Machine-learning estimates, not calculations

Formula & Functional & Remark & Work of separation [J/m²] \\
\hline
cubic MnS(100) covered by rock-salt KF(100) & estimated r2SCAN+rVV10 & - & 0.7 \\
tetragonal LaCuOS(001) covered by fcc Pt(100) & estimated r2SCAN+rVV10 & this method failed a lab check: work of separation & 2.67 \\
Ce(001) on VC(001) (rock salt structure) & estimated r2SCAN+rVV10 & this method has passed no lab check, and failed one on pairs that react & 2.75 \\
CrB-type NiB(111) covered by hexagonal TiB2(0001) & estimated r2SCAN+rVV10 & - & 5.43 \\
fcc Pt(100) covered by B2 TiRe(100) & estimated r2SCAN+rVV10 & - & 6.2 \\
cubic BaTe(100) covered by trigonal MgI2(0001) & estimated r2SCAN+rVV10 & - & 0.21 \\
CaCu5-type YCo5(10-10) covered by cubic Ir(100) & estimated r2SCAN+rVV10 & - & 5.19 \\
hexagonal Na3Sb(10-10) covered by L12 HfIr3(111) & estimated r2SCAN+rVV10 & this method failed a lab check: work of separation & 1.29 \\
trigonal MgCl2(0001) covered by monoclinic HgCdO2(100) & estimated r2SCAN+rVV10 & - & 0.31 \\
β-Mo2N(001) covered by cubic Sc3InN(110) & estimated r2SCAN+rVV10 & - & 2.41 \\
C2/m TaTe2(20-1) on I4/mcm Ni2B(211) & estimated r2SCAN+rVV10 & - & 1.22 \\
tetragonal MoO2(100) covered by tetragonal ZrSiSe(001) & estimated r2SCAN+rVV10 & - & 0.3 \\
CsCl-type SmRh(100) covered by fcc Co(110) & estimated r2SCAN+rVV10 & - & 4.13 \\
cubic PbS(100) covered by cubic GaN(110) & estimated r2SCAN+rVV10 & - & 0.85 \\
P-4m2 InGaSb2(001) [zincblende (100)] on I-42m Cu2CdSnS4(001) & estimated r2SCAN+rVV10 & - & 0.52 \\
cubic MgAu(111) covered by AlB2-type YSi2(10-11) & estimated r2SCAN+rVV10 & - & 1.76 \\
tetragonal CuBSe2(101) covered by hexagonal MoTe2(0001) & estimated r2SCAN+rVV10 & - & 0.42 \\
stannite Ag2ZnSnS4(110) covered by monoclinic AlNbO4(001) & estimated r2SCAN+rVV10 & - & 0.46 \\
AgMg(110)/scheelite-structured BaWO4(001) interface & estimated r2SCAN+rVV10 & this method failed a lab check: a work of adhesion's change between two substrates & 0.68 \\
P4/mmm NbRu(110) on Fm-3m CaSe(100) & estimated r2SCAN+rVV10 & this method failed a lab check: work of separation & 1.55 \\
hexagonal NbN(10-11) covered by cubic ScPt3(110) & estimated r2SCAN+rVV10 & - & 4.47 \\
C2/c Ta2O5(100) on R-3m NaRhO2(0001) & estimated r2SCAN+rVV10 & - & 1.01 \\
I4/mmm ZrH2(101) on Cm InGa3N4(010) [wurtzite (11-20)] & estimated r2SCAN+rVV10 & this method failed a lab check: work of separation & 2.07 \\
tetragonal Ta3B2(110) covered by β′-NbRu(101) & estimated r2SCAN+rVV10 & - & 5.98 \\